ML estimates for possibly hypothetical materials

When B0.86Pb0.14O1.43 glass is calculated with ML-r2SCAN+rVV10 (remark: a learned potential made the glass), the energy of formation is -2.40 eV atom⁻¹.
We ran ML-r2SCAN+rVV10 on Sn0.71In0.18Ga0.11O1.855 glass (remark: a learned potential made the glass) and found that its energy of formation is -1.77 eV atom⁻¹.
When amorphous La49Si36Zr15 oxide is calculated with ML-r2SCAN+rVV10 (remark: a learned potential made the glass), the energy of formation is -3.52 eV atom⁻¹.
When TiO2-B2O3-Al2O3 glass (17.1 mol% B2O3 and 9.5 mol% Al2O3, balance TiO2) is calculated with ML-r2SCAN+rVV10 (remark: a learned potential made the glass), the energy of formation is -3.06 eV atom⁻¹.
We ran ML-r2SCAN+rVV10 on Zr0.82Ta0.18O2.09 glass (remark: a learned potential made the glass) and found that its energy of formation is -3.54 eV atom⁻¹.
We ran ML-r2SCAN+rVV10 on amorphous Te56Al26O18 oxide (remark: a learned potential made the glass) and found that its energy of formation is -1.65 eV atom⁻¹.
When amorphous Ta77La23 oxide is calculated with ML-r2SCAN+rVV10 (remark: a learned potential made the glass), the energy of formation is -3.22 eV atom⁻¹.
When Ge65Sb35 glass is calculated with ML-r2SCAN+rVV10 (remark: a learned potential made the glass), the energy of formation is 0.18 eV atom⁻¹.
When Al0.87Hf0.13O1.565 glass is calculated with ML-r2SCAN+rVV10 (remark: a learned potential made the glass), the energy of formation is -3.30 eV atom⁻¹.
We ran ML-r2SCAN+rVV10 on amorphous Si57Al25La18 oxynitride with 30% N (remark: a learned potential made the glass) and found that its energy of formation is -2.58 eV atom⁻¹.
When amorphous Si53Ta29W18 oxynitride with 30% N is calculated with ML-r2SCAN+rVV10 (remark: a learned potential made the glass), the energy of formation is -2.23 eV atom⁻¹.
When H24N6Ti70 glass (1.861 g/cm3) is calculated with ML-r2SCAN+rVV10 (remark: a learned potential made the glass), the energy of formation is -0.34 eV atom⁻¹.